# Values estimated by a neural network for materials that may not exist (not simulated directly)

Within ML-r2SCAN+rVV10 with HSE06 band edges, monolayer HfS2 on Au(111) (remark: this method failed a lab check) is found to have an electron Schottky barrier of 0.31 eV.